Estimates, from a fitted model

Columns: ML-estimated compression modulus [GPa]; ML-estimated average volume per atom [Å³]; ML-estimated shear modulus [GPa]
Cs2Rb2Al2Si2O9: 53 16.83 28.7
Ti0.8Zr0.2N0.99: 283 10.14 181
FeGeS: 102 14.64 79
Re3P7: 212 14.59 144
BSe: 41.0 16.40 36.2
Nd2Fe3C2 [Cmmm]: 126 15.14 53
Mn0.0922Al0.8298Ge0.104Ni0.974: 162 12.26 73
Zn0.9504Mg0.0096Cu0.03Pb0.01CO3: 125 9.55 50
ScMnCoC: 157 12.08 80
LiMgF3: 85 9.81 52
FeSb: 84 17.70 57
CuMoS4: 34.5 20.8 17.9
cubic Ga2CuTe4 [#227]: 39.6 28.4 18.5
SrMnSeO6: 108 12.65 53
monoclinic AgMoAsO6 [#14]: 61 13.11 24.7